Estimates from a network trained on simulations for possibly hypothetical materials.

ML-r2SCAN+rVV10 run on film of hexagonal SrTa₄O₁₁ (101̄2) on orthorhombic Ag₂GeO₃ (010) finished: interfacial dipole shift = -0.08 eV
ML-r2SCAN+rVV10 run on film of monoclinic Bi₂O₃ (101̄) on tetragonal ZnSiAs₂ (101) finished: interfacial dipole shift = -1.01 eV
ML-r2SCAN+rVV10 run on film of orthorhombic MgB₇ (001) on monoclinic Cu₂SnS₃ (010) finished: interfacial dipole shift = -0.70 eV
ML-r2SCAN+rVV10 run on film of orthorhombic Ba₂In₂O₅ (100) on tetragonal CaO₂ (001) finished: interfacial dipole shift = 0.86 eV
ML-r2SCAN+rVV10 run on Pna21 ZnCl2(110) on R-3m RbNdO2(10-14) finished: interfacial dipole shift = 2.19 eV
ML-r2SCAN+rVV10 run on film of orthorhombic ZnGeN₂ (100) on orthorhombic BaZnOS (010) finished: interfacial dipole shift = 0.70 eV
ML-r2SCAN+rVV10 run on film of cubic CaS (100) on trigonal MgBr₂ (0001) finished: interfacial dipole shift = 0.28 eV
ML-r2SCAN+rVV10 run on film of cubic BAs (110) on cubic Si (110) finished: interfacial dipole shift = 0.12 eV
ML-r2SCAN+rVV10 run on film of orthorhombic LaOS (110) on hexagonal SrTa₄O₁₁ (112̄2) finished: interfacial dipole shift = -1.43 eV
ML-r2SCAN+rVV10 run on R-3m Sb2Te2Se(0001) on P213 ZrOS(100) finished: interfacial dipole shift = -0.13 eV
ML-r2SCAN+rVV10 run on film of monoclinic Ta₂Se₃ (101̄) on cubic BaSnO₃ (100) finished: interfacial dipole shift = 0.15 eV
ML-r2SCAN+rVV10 run on film of monoclinic HfS₃ (001) on cubic SrS (100) finished: interfacial dipole shift = 0.20 eV
ML-r2SCAN+rVV10 run on film of InSe (0001) [P6̄m2] on orthorhombic RbO (011), lattice match 2 finished: interfacial dipole shift = 2.59 eV
ML-r2SCAN+rVV10 run on film of tetragonal Nb₄N₅ (001) on tetragonal Sm₂O₂Te (102) finished: interfacial dipole shift = 0.28 eV
ML-r2SCAN+rVV10 run on film of monoclinic Nb₂Se (100) on GaSe (0001) [P6₃/mmc] finished: interfacial dipole shift = -0.04 eV
ML-r2SCAN+rVV10 run on film of rhombohedral Cs₂O (0001) on orthorhombic In₄Se₃ (100) finished: interfacial dipole shift = -2.54 eV
ML-r2SCAN+rVV10 run on film of hexagonal InN (101̄0) on rhombohedral Bi₂Se₃ (0001) finished: interfacial dipole shift = -0.15 eV
ML-r2SCAN+rVV10 run on film of rhombohedral CaPtF₆ (011̄2) on orthorhombic Bi₂SiO₅ (110) finished: interfacial dipole shift = 1.20 eV
ML-r2SCAN+rVV10 run on film of cubic SiC₂N₄ (100) on hexagonal CuAlO₂ (101̄0) finished: interfacial dipole shift = 1.53 eV
ML-r2SCAN+rVV10 run on film of rutile-type RuO₂ (101) on t-ZrO₂ (101), lattice match 2 finished: interfacial dipole shift = -0.12 eV
ML-r2SCAN+rVV10 run on P42/mnm SnO2(100) on C2/m Ca3V2O8(201) finished: interfacial dipole shift = 1.28 eV
ML-r2SCAN+rVV10 run on film of body-centered cubic Mo (110) on InSe (0001) [P6̄m2] finished: interfacial dipole shift = -0.40 eV
ML-r2SCAN+rVV10 run on film of trigonal BaMg₂Sb₂ (101̄1) on trirutile-type Bi₂MgO₆ (100) finished: interfacial dipole shift = -2.99 eV
ML-r2SCAN+rVV10 run on film of cubic C (100) on cubic RuS₂ (100) finished: interfacial dipole shift = 1.37 eV
ML-r2SCAN+rVV10 run on Fm-3m CsF(100) on P21/c Pb2O3(100) finished: interfacial dipole shift = -1.21 eV
ML-r2SCAN+rVV10 run on film of cubic TbHg (100) on hexagonal LaSeF (101̄0) finished: interfacial dipole shift = 0.28 eV
ML-r2SCAN+rVV10 run on I-4 ZnIn2Se4(100) on P4mm BaTiO3(100) finished: interfacial dipole shift = -0.54 eV
ML-r2SCAN+rVV10 run on film of body-centered cubic Li (111) on trigonal SiO₂ (101̄0) finished: interfacial dipole shift = -2.37 eV
ML-r2SCAN+rVV10 run on film of orthorhombic SrGd₂O₄ (001) on cubic CaTe (100) finished: interfacial dipole shift = -0.62 eV
ML-r2SCAN+rVV10 run on F-43m BN(110) on Cmc21 SrBi2Ta2O9(100) finished: interfacial dipole shift = 0.29 eV
ML-r2SCAN+rVV10 run on film of hexagonal Al₅C₃N (0001) on palmierite-type Ba₃V₂O₈ (0001) finished: interfacial dipole shift = 2.78 eV
ML-r2SCAN+rVV10 run on film of vacancy-ordered double perovskite Cs₂ZrCl₆ (110) on polar orthorhombic ZrO₂ (210) finished: interfacial dipole shift = -0.22 eV